These calculated values have been blurred a little, so none is exact

Formula  Space group  System  Functional  Result
α-quartz SiO2  -  complex of an Al_Si substitution and Ga replacing a Si atom  approximate HSE06  pair binding energy at total charge -1 0.9 eV
HfZrO4  Pc  Sr_Hf substitution next to a H_i interstitial, an ordered alloy  approximate HSE06  binding energy (positive if they attract) (between neutral defects) 4.11 eV